Surrogate-model predictions

Within estimated hybrid DFT (HSE06), the chlorine-vacancy pair (Cl(i)–V(C)) in cubic diamond (carbon) is found to have a complex binding energy (Fermi level in the middle of the gap, positive means attraction) of 7.7 eV.
Within ML-estimated hybrid DFT (HSE06), the sodium-tantalum pair (Na(i)–Ta(Hf)) in ferroelectric orthorhombic hafnium oxide is found to have a complex binding energy (Ta(Hf)′ + Na(i)• → (Ta(Hf)-Na(i))×, positive means attraction) of 0.5 eV.
The tin-selenium pair (Sn(Ge)–Se(Ge)) in Ge (germanium) was studied in ML-predicted hybrid DFT (HSE06), where its complex binding energy (neutral defects, positive means attraction) equals 0.19 eV.
Within estimated hybrid DFT (HSE06), P on N's site next to Sr on Ga's site in wurtzite GaN (P63mc) is found to have a complex binding energy (neutral defects, positive means attraction) of 0.08 eV.
Within ML-predicted hybrid DFT (HSE06), La on In's site next to interstitial H in bixbyite In2O3 (Ia-3) is found to have a complex binding energy (La(In)× + H(i)• → (La(In)-H(i))•, positive means attraction) of 0.18 eV.
The copper-carbon pair (Cu(La)–C(O)) in hexagonal lanthanum oxide (P-3m1) was studied in estimated hybrid DFT (HSE06), where its complex binding energy (neutral defects, positive means attraction) equals 5.12 eV.
Within ML-predicted hybrid DFT (HSE06), the vacancy-indium pair (V(Ge)–In(Ge)) in alpha-quartz germanium dioxide (P3_121) is found to have a complex binding energy (In(Ge)′ + V(Ge)′′′′ → (In(Ge)-V(Ge))′′′′′, positive means attraction) of -1.69 eV.
Within ML-estimated hybrid DFT (HSE06), the chromium-fluorine pair (Cr(i)–F(Te)) in CdTe (cadmium telluride) is found to have a complex binding energy (F(Te)• + Cr(i)•• → (F(Te)-Cr(i))•••, positive means attraction) of -0.26 eV.
Within ML-estimated hybrid DFT (HSE06), the chromium-nitrogen pair (Cr(i)–N(Te)) in ZnTe (zinc telluride) is found to have a complex binding energy (N(Te)′ + Cr(i)× → (N(Te)-Cr(i))′, positive means attraction) of 0.33 eV.
The phosphorus-hafnium pair (P(O)–Hf(Si)) in alpha-quartz silica (P3_221) was studied in estimated hybrid DFT (HSE06), where its complex binding energy (Hf(Si)× + P(O)• → (Hf(Si)-P(O))•, positive means attraction) equals 0.55 eV.
The molybdenum-iodine pair (Mo(Ga)–I(O)) in monoclinic gallium oxide was studied in estimated hybrid DFT (HSE06), where its complex binding energy (I(O)• + Mo(Ga)••• → (I(O)-Mo(Ga))••••, positive means attraction) equals -1.22 eV.
Within surrogate hybrid DFT (HSE06), a vanadium substitutional on silicon neighboring a gallium substitutional on silicon in 4H-silicon carbide is found to have a complex binding energy (Ga(Si)′ + vanadium(Si)′ → (Ga(Si)-vanadium(Si))′′, positive means attraction) of -0.48 eV.
The strontium-aluminum pair (Sr(Hf)–Al(Zr)) in monoclinic ordered Hf0.5Zr0.5O2 (Pc) (ordered alloy structure) was studied in ML-estimated hybrid DFT (HSE06), where its complex binding energy (Al(Zr)′ + Sr(Hf)′′ → (Al(Zr)-Sr(Hf))′′′, positive means attraction) equals 0.04 eV.
The selenium-carbon pair (Se(As)–C(B)) in cubic boron arsenide (F-43m) was studied in estimated hybrid DFT (HSE06), where its complex binding energy (C(B)• + Se(As)• → (C(B)-Se(As))••, positive means attraction) equals -0.73 eV.
Within ML-predicted hybrid DFT (HSE06), the calcium-silver pair (Ca(W)–Ag(W)) in 2H-tungsten disulfide (P6_3/mmc) is found to have a complex binding energy (Ag(W)× + Ca(W)× → (Ag(W)-Ca(W))×, positive means attraction) of 1.26 eV.
Within ML-estimated hybrid DFT (HSE06), the chlorine-selenium pair (Cl(i)–Se(As)) in GaAs (gallium arsenide) is found to have a complex binding energy (Se(As)• + Cl(i)• → (Se(As)-Cl(i))••, positive means attraction) of -0.15 eV.